None of the values below was calculated or measured; each is a machine-learned estimate of what the named method would yield. Some random noise has been added.

For a film of Pd(001) on polar orthorhombic hafnia-type HfO2(210) with H at 14.0 atoms per nm² at the interface (remark: not checked against measurements), the impurity-modified work of separation at the ML-predicted r2SCAN level of theory is 0.68 J/m2.
For RuAl(110) on YF3(001) (β-YF3 structure) with 8.0 atoms of P per square nanometre between them (remark: not checked against measurements), the work of separation expected from ML-predicted r2SCAN is about 0.1 J/m2.
As for the Zn(0001)/corundum-type Al2O3(0001) junction incorporating Al at 0.15 monolayer coverage (remark: this method failed a lab check: a work of adhesion's change between two substrates), the relaxed work of separation (impurity left on the energetically preferred surface) with ML-predicted r2SCAN+rVV10 comes out at 1.7 J/m².
Evaluating the relaxed interfacial work of separation for Au(001) in contact with VB(111) (CrB structure) across an interface containing S at 1.9 atoms per nm² (remark: not checked against measurements) with ML-predicted r2SCAN gives about 1.7 J/m2.
[ML-predicted r2SCAN+rVV10] The relaxed work of adhesion for Cu(111) bonded to N-ended TaN(10-12) (tungsten carbide structure) with an amount of F equivalent to 0.30 ML in between (remark: this method has passed no lab check, and failed one on pairs that react) is 0.43 J/m².
We consider Pd(111) in contact with α-cristobalite-type SiO2(101) across an interface containing 12.2 atoms of F per square nanometre (remark: this method failed a lab check: a work of adhesion's change between two substrates), for which the ML-predicted r2SCAN+rVV10 work of adhesion (energy per area to part the interface into relaxed surfaces, leaving the impurity where the energy is lower) is 1.0 J/m2.
The predicted work of separation for a layer of In(101) on a substrate of Nb-ended Nb2AlC(0001) (211 MAX structure) with H at an areal density of 12.0 nm^-2 sandwiched between them (remark: this method has passed no lab check, and failed one on pairs that react), using ML-predicted r2SCAN+rVV10, is 0.8 J/m2.
The relaxed separation work that ML-predicted r2SCAN+rVV10 assigns to Bi(0001) on MoN-ended MoN(11-20) (δ-MoN structure) with 13.4 atoms of B per square nanometre where the two meet (remark: this method has passed no lab check, and failed one on pairs that react) is 1.0 J/m².
